Rb3Ba2La3Se14 (P-1)
functional: ML-r2SCAN+rVV10
bulk modulus B0: 31.0 GPa

CaPbTe2 (C2/m)
functional: ML-r2SCAN+rVV10
bulk modulus B0: 40.5 GPa

VW2N3 (P3121)
functional: ML-r²SCAN
bulk modulus B0: 364 GPa

CeNiCuGe2 (P4/nmm)
functional: ML-r²SCAN
bulk modulus B0: 114 GPa

Ca4Cr2Ga4Pd (F-43m)
functional: ML-r²SCAN
bulk modulus B0: 55 GPa

Ni19FeO20 (C2/c)
functional: ML-r2SCAN+U
bulk modulus B0: 214 GPa

Li7Zn8N8 (F-43m)
functional: ML-r²SCAN
bulk modulus B0: 131 GPa

Sc2Ti2Ga3Zn (P2/c)
functional: ML-r²SCAN
bulk modulus B0: 98 GPa

Ca5AgIn4 (P4/mmm)
functional: ML-r²SCAN
bulk modulus B0: 38.0 GPa

Rb5Ga3Sn10Sb12As2P8 (P-1)
functional: ML-r²SCAN
bulk modulus B0: 26.7 GPa

LiBiSnS3 (Imm2)
functional: ML-r2SCAN+rVV10
bulk modulus B0: 47.8 GPa

ZnIn3 (R-3m)
functional: ML-r²SCAN
bulk modulus B0: 46.7 GPa